| Compound | Space group | Method | Hydrostatic bulk modulus [GPa] |
|---|---|---|---|
| monoclinic Mg3Sc3Co3Sn9Pt | #8 | ML-r2SCAN | 79 |
| monoclinic Ag2HgSiTeS3 | #8 | ML-r²SCAN+rVV10 | 48 |
| Sr2CaYS4 | I4cm | ML-r2SCAN | 63 |
| rhombohedral Nb5Zn4Cu15Ir3Pd | #148 | ML-r2SCAN | 185 |
| cubic intermetallic VAlIrZn | #216 | ML-r2SCAN | 189 |
| LaPd4Bi4 | I4/m | ML-r²SCAN+rVV10 | 67 |
| C16H6NiN8 | P-1 | ML-r²SCAN+rVV10 | 14 |
| monoclinic strontium copper cobalt fluoride SrCuCo2F8 | #10 | ML-r²SCAN+U | 61 |
| rhombohedral sodium lithium gallium selenide NaLi3Ga4Se8 | #146 | ML-r²SCAN+rVV10 | 37 |
| orthorhombic rhenium silicide Re5Si | #65 | ML-r2SCAN | 329 |
| tetragonal intermetallic V5Mn4Co | #123 | ML-r2SCAN | 107 |
| orthorhombic intermetallic SrSc5In6 | #71 | ML-r2SCAN | 61 |
| hexagonal ordered TiP0.5Sb0.5 | #194 | ML-r2SCAN | 120 |
| Ba3Sr2SnAs16 | P21/c | ML-r²SCAN+rVV10 | 37 |
| tetragonal Ca3SiB2Pd9Pt3 | #99 | ML-r2SCAN | 144 |
| monoclinic zinc gold antimonide ZnAu4Sb | #12 | ML-r2SCAN | 109 |
| tetragonal copper antimonide Cu8Sb | #139 | ML-r2SCAN | 142 |
| orthorhombic intermetallic TbMg10Al2In6 | #71 | ML-r2SCAN | 49 |
| tetragonal barium neodymium cadmium oxide BaNd2CdO5 | #140 | ML-r2SCAN | 119 |
| monoclinic chromium bromide CrBr2 | #12 | ML-r²SCAN+U+rVV10 | 16 |
| monoclinic calcium barium iridium oxide Ca3BaIrO6 | #15 | ML-r2SCAN | 108 |
| CaVRe2O7 | C2 | ML-r²SCAN+U | 176 |
| monoclinic cobalt tin telluride Co3SnTe5 | #10 | ML-r2SCAN | 72 |
| triclinic intermetallic Ca16Sn3Bi16Pb | #2 | ML-r2SCAN | 36 |
| tetragonal intermetallic MgIn4 | #123 | ML-r2SCAN | 42 |
| tetragonal ordered BeTe0.5Se0.5 | #136 | ML-r2SCAN | 63 |
| SrBiGdTiO6 | R3 | ML-r²SCAN+U | 118 |
| KSrCaYTe4 | P2/m | ML-r²SCAN+rVV10 | 35 |
| SnSeS | P212121 | ML-r²SCAN+rVV10 | 16 |
| monoclinic barium aluminum chromium fluoride Ba5AlCr2F17 | #14 | ML-r²SCAN+U | 54 |
| hexagonal erbium manganese boride ErMn4B | #191 | ML-r2SCAN | 90 |
| hexagonal Te2Au3Ni6 | #189 | ML-r2SCAN | 114 |